README: all listed values are machine-learned estimates of what the stated method would give and should not be cited as calculations or measurements. Some random noise has been added.

When Pt on the In sublattice with As on the O sublattice as its nearest neighbour in crystalline InGaZnO4, with Ga and Zn ordered in rows (remark: all defects neutral) is treated with surrogate HSE06, the defect-pair binding energy is 0.55 eV.
The pair binding energy (energy of the isolated neutral defects minus that of the neutral pair) obtained with surrogate HSE06 for a complex of the Ta interstitial and the Pt_Ti substitutional defect at nearest-neighbour separation in SrTiO3 (I4/mcm) is 6.96 eV.
Turning to a complex of the Fe_i defect and the Au_i defect at nearest-neighbour separation in SnO2, the surrogate HSE06 pair binding strength (energy by which the neutral pair lies below its separate neutral constituents) amounts to 0.7 eV.
Question: For Pd at an interstitial site directly beside a single As atom replacing C in SiC (F-43m), what is the pair binding energy (energy of the isolated neutral defects minus that of the neutral pair) in surrogate HSE06? Answer: 0.89 eV.
As for the Pt interstitial paired with one P atom in place of a host Al atom at nearest-neighbour distance in wurtzite AlN (remark: all defects neutral), the defect-pair binding energy with surrogate HSE06 comes out at 2.44 eV.
For Si2N2O with the Zn-on-Si substitution sitting right next to Ga substituting for Si, the surrogate HSE06 binding energy (energy released when two neutral defects form a neutral pair) is 0.3 eV.
Estimated neutral complex binding energy for the nearest-neighbour configuration of Co on the Cu sublattice and the Bi-on-Cu substitution in Cu2O (Pn-3m) (surrogate HSE06): 1.8 eV.
For θ-Al2O3 with the Li_Al substitutional defect sitting right next to H at an interstitial site, surrogate HSE06 gives the binding energy (neutral pair relative to its separate neutral parts, positive if bound) as 5.8 eV.
The surrogate HSE06 data give the complex binding energy (sum of the two neutral formation energies minus that of the neutral pair) for Pt occupying one Ti site directly beside an empty Ti lattice site in TiO2 (P42/mnm) as 0.40 eV.
When a complex of the In_La substitutional defect and one F atom in place of a host O atom at nearest-neighbour separation in La2O3 (remark: all defects neutral) is treated with surrogate HSE06, the pairwise binding energy is 1.38 eV.
For the 1NN complex of substitutional W on the Sc site with the V_Sc defect in bixbyite Sc2O3, we find the surrogate HSE06 binding energy (energy released when two neutral defects form a neutral pair) to be 4.15 eV.
The short answer is that the surrogate HSE06 defect-pair binding energy for the As-on-O substitution directly beside a single O interstitial in LaAlO3 (remark: all defects neutral) is 1.31 eV.
Density functional theory with surrogate HSE06 puts the pair binding energy for an extra vanadium atom between lattice sites directly beside the Ca_In substitutional defect in zinc-blende InP (remark: all defects neutral) at 2.35 eV.
At the surrogate HSE06 level, the pair binding energy (energy of the isolated neutral defects minus that of the neutral pair) for one As atom in place of a host O atom immediately neighbouring F at a site normally held by O in rock-salt MgO is 4.8 eV.
If you need the defect-pair binding energy (all species neutral, positive for attraction) for the nearest-neighbour pair of Li at a site normally held by Zn and Mg on the Zn sublattice in ZnTe (F-43m), surrogate HSE06 gives 0.4 eV.
The short answer is that the surrogate HSE06 binding energy for the nearest-neighbour pair of Br at a site normally held by C and an extra Fe atom between lattice sites in 3C-SiC (remark: all defects neutral) is 1.1 eV.
Entry for the nearest-neighbour pair of a single F atom replacing As and Cl on the As sublattice in zinc-blende GaAs: surrogate HSE06 binding energy (energy released when two neutral defects form a neutral pair) = 1.1 eV.
